According to ML-r²SCAN, YMg3Ni8 in R3m has an estimated bandgap energy of 0.0 eV.
According to an ML model of a learned potential, amorphous Si₀.₉₆Mg₀.₀₄O₁.₉₆ has a mass density (ρ) of 2.2 g/cm³.
According to ML-HSE06 + SOC, Hg0.6875Mg0.3125Se/In0.125Al0.875As0.8125Sb0.1875 on GaP0.125Sb0.875(001) (remark: this method failed a lab check) has a conduction band lineup (In₀.₁₂₅Al₀.₈₇₅As₀.₈₁₂₅Sb₀.₁₈₇₅ measured from Hg₀.₆₈₇₅Mg₀.₃₁₂₅Se) of 1.2 eV.
At the ML-r²SCAN level, a (202̄1)-oriented intermetallic CoPd₃ surface in P6₃/mmc, hexagonal shows a WF of 4.9 eV.
At the ML-r2SCAN+rVV10 level, Ge4 S8 Tl1 in C2/m, monoclinic shows a bulk modulus K of 22 GPa.
At the ML-HSE06 level, a carbon substitutional on oxygen in B5 Na1 O9 Pb1 in P2₁/c, monoclinic (remark: further charges may be stable) shows an acceptor level (0/-1) above Ev of 2.4 eV.
According to ML-r²SCAN, Sr₂Zr₃Ti₂N₈ (strontium zirconium titanium nitride) in P2₁/m, monoclinic (remark: without LO-TO splitting) has a maximum zone-center phonon frequency (no LO-TO splitting) of 796 cm-1.
At the ML-r²SCAN level, a (010) slab of CdZn₂S₃ (cadmium zinc sulfide) in Cc, monoclinic shows an IP of 6.3 eV.
According to ML-r2SCAN+rVV10, amorphous W₀.₅₇Y₀.₃Hf₀.₁₃O₂.₄₂ (remark: a learned potential made the glass) has an E of 56 GPa.
At the ML-r2SCAN+rVV10 level, a (100) slab of AgBeGaS₃ (silver beryllium gallium sulfide) in P2₁, monoclinic shows an IP of 6.4 eV.
According to ML-r2SCAN with HSE06's shift, amorphous Bi₀.₃₆Ge₀.₁₄Te₀.₄Se₀.₁ (remark: a learned potential made the glass; this method failed a lab check) has an estimated Tauc band gap of 0.8 eV.
At the ML-r2SCAN+rVV10 level, amorphous Zn₀.₄₂Ge₀.₄₁Sn₀.₁₇O₁.₅₈ (remark: a learned potential made the glass) shows a formation energy E_f of -1.7 eV atom⁻¹.
At the ML-r2SCAN+rVV10 level, amorphous C52N48 at 2.488 g/cm³ (remark: a learned potential made the glass) shows a formation energy E_f of -0.2 eV atom⁻¹.
At the ML-HSE06 level, a copper vacancy defect in Cu₂MgSnSe₄ (copper magnesium tin selenide) in I4̄, tetragonal (remark: further charges may be stable) shows an acceptor level (0/-1) above Ev of 0.1 eV.
According to ML-r2SCAN on a learned potential's paths, Kᵢ diffusion in K2 Mg1 Se4 Si1 in Pmn2₁, orthorhombic (ion charge: 1, path: the easiest) has an activation barrier for hopping of 0.2 eV.
According to ML-HSE06 + SOC, Si/Pd on Si0.5Ge0.5(001) (remark: this method failed a lab check) has a conduction band lineup (Pd measured from Si) of 0.3 eV.